Approximate values from a learned model for known or invented materials

Ti-Mo-Al metallic glass (10 at.% Mo and 6 at.% Al, balance Ti) by ML-r²SCAN (remark: a learned potential made the glass; the modulus is about 15% above a fully relaxed glass's) → modulus of elasticity 94 GPa
CaCdSnGeTe4 (space group Pmmm) by ML-r2SCAN+rVV10 → modulus of rigidity (G) 26.9 GPa
monoclinic Sr5PbO6 (space group C2/m) by ML-r²SCAN → optical dielectric constant 4.14
Cu2HgGeSeS3 (space group Cm), N on Se's site by ML-DD-RSH-CAM (remark: further charges may be stable) → charge-state transition level (0/-1) referenced to the VBM 0.67 eV
orthorhombic Hg2TeO5 (space group Pna21) by ML-r2SCAN and HSE06 → static dielectric constant 13.2
AuCu deposited on InAlP2(110) by ML-r²SCAN → interface energy E_int 0.71 J/m^2
cubic ScAg4In (space group F-43m) by ML-r²SCAN → plasma energy 1.54 eV
rhombohedral MnFe4Co3Te8 (space group R-3m) by ML-r²SCAN → E_form -0.06 eV/atom
tetragonal Ni5Cu2Ga (space group I4/mmm) by ML-r²SCAN → E_form -0.10 eV/atom
a-TiSiSrON (14.7 at.% Ti, 14.3 at.% Si, 10.7 at.% Sr, 44.1 at.% O and 16.3 at.% N) by ML-r²SCAN (remark: a learned potential made the glass) → formation energy per atom (ΔE_f) -2.59 eV/atom
hexagonal TiVF7 (space group P-62m), neutral missing F atom, F-rich conditions by ML-r2SCAN+U → E_f 4.30 eV
triclinic Cd2SnSe4 (space group P-1) by ML-r2SCAN+rVV10 → electron effective mass m* 0.161 m₀
triclinic RbKSnSe3 (space group P-1) by ML-r2SCAN+rVV10 → electron effective mass m* 0.52 m₀
a-SiTaON (24.1 at.% Si, 10.8 at.% Ta, 44.9 at.% O and 20.2 at.% N) by an ML model of a learned potential → mass density 4.26 g/cm^3
hexagonal Mo3TeO12 (space group P63mc) by ML-r2SCAN+U → static dielectric constant 21.1
trigonal Zn2TeSe (space group P3m1), Ga in an interstitial position, growth conditions giving the lowest defect formation energy by ML-r2SCAN+rVV10 with HSE06 band edges (remark: further charges may be stable) → formation energy with the Fermi level at midgap 2.12 eV
a-AlHfSiON (16.5 at.% Al, 11 at.% Hf, 9.2 at.% Si, 60.2 at.% O and 3.2 at.% N) by ML-r2SCAN+rVV10 (remark: a learned potential made the glass) → mass density 5.12 g/cm^3
Fm-3m PrH2(111)/I41/a CaWO4(001) by ML-r2SCAN+rVV10 with HSE06 band edges (remark: this method failed a lab check; 4f levels left out) → electron injection barrier 0.48 eV
orthorhombic CaMn2PdO6 (space group Amm2) by ML-r2SCANh → static dielectric constant 13.0
Zr2(AsO4)2(SO4) (space group Cc) by ML-r²SCAN → electron effective mass m* 7.0 m₀
monoclinic Fr2BeSe2 (space group C2/m), missing Fr atom, growth conditions giving the lowest defect formation energy by ML-r2SCAN+rVV10 with HSE06 band edges (remark: further charges may be stable) → formation energy with the Fermi level at midgap 0.35 eV
tetragonal PrRe4B4 (space group P42/n), (130) facet by ML-r²SCAN → surface formation energy 2.31 J/m^2
monoclinic Li2SO4·H2O (space group P21) by ML-r²SCAN → hole effective mass 18.4 m₀
tetragonal Zn2SnSiP4 (space group I-4), Fe-on-Sn substitution by ML-r2SCAN with HSE06 band edges (remark: further charges may be stable) → charge-state transition level (0/-1) referenced to the VBM 0.47 eV